Rough figures, taken from calculations and perturbed at random.

For the transition level ε(-/2-) measured down from the CBM for a pair made of Ga at the Si position and B at the C position in 4H-silicon carbide, the approximate HSE06 value is about 1.3 eV.
Based on approximate HSE06, the transition level ε(4+/2+) measured down from the CBM for S on O's site next to Sn on Hf's site in monoclinic HfO2 (P21/c) (remark: a level of S_O–Sn_Hf may be missing) is estimated at about 4.16 eV.
The entry for a pair made of H at an interstitial site and Mn at the Ga position in gallium nitride (GaN) (remark: at or just beyond a band edge in HSE06) records the approximate HSE06 transition level ε(0/-) measured down from the CBM as about -0.11 eV.
The approximate HSE06 data give the transition level ε(+/-) measured down from the CBM for Cl on O's site next to Mg on Zr's site in monoclinic ZrO2 (P21/c) (remark: the host may rearrange around Cl_O–Mg_Zr(+1)) as about 4.25 eV.
We consider Al on Y's site next to N on O's site in cubic Y2O3 (Ia-3), for which the approximate HSE06 transition level ε(3+/2+) measured down from the CBM is about 3.08 eV.
At the approximate HSE06 level, the transition level ε(+/-) measured down from the CBM for a pair made of S at the O position and F at the O position in alpha-quartz silica (remark: F_O–S_O(+1) has rearranged away from the named sites) is about 2.74 eV.
The transition level ε(0/-) measured down from the CBM for a pair made of Na at the Zn position and Li at the Zn position in zinc oxide (ZnO) (remark: a level of Li_Zn–Na_Zn(0) may be missing; at or just beyond a band edge in HSE06), according to approximate PBE0, is about 2.44 eV.
Approximate HSE06 | a pair made of N at an interstitial site and a substitutional Sb impurity in silicon (Si) | transition level ε(+/0) measured down from the CBM | about 0.8 eV
The approximate HSE06 result for the transition level ε(-/2-) measured down from the CBM of a pair made of P at the Te position and Ag at the Cd position in cadmium telluride (CdTe) is about 0.61 eV.
With approximate HSE06, the transition level ε(-/2-) measured down from the CBM for a pair made of Y at the Zr position and Ti at the Zr position in monoclinic zirconium dioxide (P21/c, no. 14) is 0.87 eV.
For a pair made of a vacancy on the N sublattice and Li at the Al position in aluminum nitride (AlN), the approximate HSE06 transition level ε(2+/+) measured down from the CBM is 5.67 eV.
In this work, the transition level ε(+/0) measured down from the CBM for a pair made of F at an interstitial site and a C interstitial in 4H-silicon carbide (P63mc, no. 186) (remark: the host may rearrange around C_i–F_i(+1); the host may rearrange around C_i–F_i(0)) at the approximate HSE06 level is 1.1 eV.
For a system consisting of a pair made of a vacancy on the O sublattice and a vacancy on the Hf sublattice in ferroelectric orthorhombic hafnia (remark: the host may rearrange around v_Hf–v_O(+2); a lower state of v_Hf–v_O(+2) may be missing; the host may rearrange around v_Hf–v_O(+1)), the approximate HSE06 transition level ε(2+/+) measured down from the CBM is 4.2 eV.
The transition level ε(-/3-) measured down from the CBM that approximate HSE06 assigns to a pair made of Mg at the Hf position and Al at the Zr position in HZO (HfZrO4) (Pc, no. 7, an ordered alloy) (remark: the host may rearrange around Al_Zr–Mg_Hf(-1); Al_Zr–Mg_Hf can rearrange into a lower defect) is about 3.6 eV.
For the transition level ε(-/2-) measured down from the CBM for a pair made of a vacancy on the Si sublattice and a vacancy on the O sublattice in low quartz (silica) (remark: v_O–v_Si(-2) may not be converged), the approximate HSE06 value is about 3.5 eV.
Density functional theory with approximate HSE06 puts the transition level ε(+/0) measured down from the CBM for Y on Ca's site next to a vacancy of Ca in CaF2 (Fm-3m) (remark: the host may rearrange around Y_Ca–v_Ca(+1)) at about 7.88 eV.
Modelling F on O's site next to Sr on Hf's site in monoclinic HfO2 (P21/c) (remark: at or just beyond a band edge in HSE06) with approximate PBE0, one finds that the transition level ε(-/2-) measured down from the CBM is about 0.46 eV.
